Machine-learning estimates, not calculations

quartz (SiO2) (P3221), Cd_Si-Cr_i complex by ML-HSE06 -> fixed-charge binding energy for Cd_Si(0) + Cr_i(+2) → Cd_Si–Cr_i(+2) 2.27 eV
monoclinic HfO2, complex of silver replacing a hafnium atom and silver in place of one hafnium atom by ML-HSE06 (remark: shallow levels aren't counted) -> transition level above valence band (-4/-6) 2.84 eV
rhombohedral LaAlO3, As on the Al site paired with a Be_Al substitution by ML-predicted HSE06 -> binding energy associated with As_Al(+2) + Be_Al(-1) → As_Al–Be_Al(+1) 0.44 eV
alpha-quartz GeO2 (P3121), complex of interstitial C and Y substituting for Ge at nearest-neighbour separation by estimated HSE06 -> energy gain upon Y_Ge(0) + C_i(+2) → Y_Ge–C_i(+2) 1.35 eV
SiC, +2 state of S on the Si site paired with a Si vacancy, 4H by ML-r2SCAN -> kinetic barrier to long-range diffusion 6.08 eV
beta-Si3N4, Cd_Si-V_N complex by surrogate HSE06 (remark: shallow levels aren't counted) -> -2/-3 level relative to the VBM 4.79 eV
α-Al2O3, tellurium replacing an oxygen atom next to a Ti_Al substitution by ML-estimated HSE06 (remark: shallow levels aren't counted) -> transition level above valence band (0/-1) 6.11 eV
orthorhombic Si2N2O, In on the Si sublattice with C on the O sublattice as its nearest neighbour by surrogate HSE06 -> binding energy (positive if they attract) (C_O(+1) + In_Si(0) → C_O–In_Si(+1)) 1.8 eV
monoclinic ZrO2, first-neighbour pair formed by a single O vacancy and the Re-on-Zr substitution by ML-estimated HSE06 -> binding energy for all-neutral constituents 0.86 eV
Hf0.5Zr0.5O2 in hafnia's polar orthorhombic form, with Hf and Zr in alternate (001) planes, C-on-O substitution and the Ca-on-Zr substitution on neighbouring sites by estimated HSE06 (remark: shallow levels aren't counted) -> ε(0/-1) − E_V 3.51 eV
zinc-blende GaAs (F-43m), complex of Mg substituting for Ga and a P atom occupying a Ga site by ML-predicted HSE06 -> binding energy (positive if they attract) (Mg_Ga(-1) + P_Ga(+2) → Mg_Ga–P_Ga(+1)) 0.66 eV
h-BN (P63/mmc), N replacing a B atom next to Si replacing a B atom by ML-predicted HSE06 (remark: shallow levels aren't counted) -> +2/+1 thermodynamic level (from VBM) 0.54 eV
beta-Ga2O3 (C2/m), nearest-neighbour pair of the Ga interstitial and substitutional Mo on the Ga site by ML-HSE06 (remark: shallow levels aren't counted) -> +3/+2 transition level relative to the CBM (downward) 0.82 eV
wurtzite GaN, nearest-neighbour pair of Be at an interstitial site and Ag substituting for Ga by ML-predicted HSE06 -> energy released by the reaction Ag_Ga(-1) + Be_i(+2) → Ag_Ga–Be_i(+1) 1.91 eV
silicon, Pd on Si's site next to Te on Si's site by surrogate HSE06 -> charge-conserving binding energy for Pd_Si(-1) + Te_Si(+1) → Pd_Si–Te_Si(0) 1.5 eV
wurtzite AlN (P63mc), complex of Ca replacing an Al atom and a K interstitial by ML-estimated HSE06 -> binding energy (positive if they attract) (Ca_Al(0) + K_i(+1) → Ca_Al–K_i(+1)) 0.44 eV